Output of a DFT surrogate:

Calculations on tetragonal Ag19 Te2 (P-4m2, no. 115) with ML-r2SCAN+rVV10 yield a predicted electronic band gap of 0.00 eV.